Learned estimates of DFT results for real and hypothetical materials

[ML-r2SCAN] Mg3Zn (Cmcm): cohesive energy (E_coh) = 1.70 eV per atom
[ML-r2SCAN] (0 0 1)-oriented KNC2 surface (Fddd): occupied surface-state level above the bulk VBM = 0.265 eV